Task: estimate the ML-DFT (r2SCAN) result for Cs1 Sb1 Se2 (P21/c).
Answer: estimated energy band gap 1.67 eV